At the ML-r²SCAN level, Y8SiNi3GeW3 (space group P2_1, no. 4) shows a rigidity modulus of 39.6 GPa. At the ML-RPBE level, the (100) surface plane of NbCrTi (space group Amm2, no. 38) shows an E_ads of OH (RPBE) of -1.91 eV. According to ML-r²SCAN, the (211) surface of CuAl (space group P213) has a surface energy γ of 1.21 J/m². According to ML-r²SCAN, TlGeClF2 (space group P2_1/m, no. 11) has an ε_∞ of 3.54.